Calculated results with some random noise added

InGaZnO4 (P2/m), Li in place of one Zn atom next to a missing O atom, an ordered alloy by approximate HSE06 → ε(+1/-1) − E_V 2.97 eV
θ-Al2O3, Hf on Al's site next to a vacancy of Al by approximate HSE06 → energy of the 0/-1 transition above the valence band top 1.09 eV